Machine-learning estimates, not calculations

monoclinic HfO2 (P21/c), interstitial Li next to interstitial Na
functional: ML-estimated hybrid DFT (HSE06)
binding energy of the complex for Li_i^+ + Na_i^+ ⇌ (Li_i-Na_i)^2+ (positive means attraction): -0.07 eV

cubic CdTe, strontium–fluorine complex (Sr_Cd–F_Te)
functional: ML-predicted hybrid DFT (HSE06)
binding energy of the complex for F_Te^- + Sr_Cd^0 ⇌ (F_Te-Sr_Cd)^- (positive means attraction): 0.77 eV